melt-quenched amorphous Ti27Co34B29Ta10 | ML-r2SCAN (remark: a learned potential made the glass) | mass per unit volume 7.98 g/cc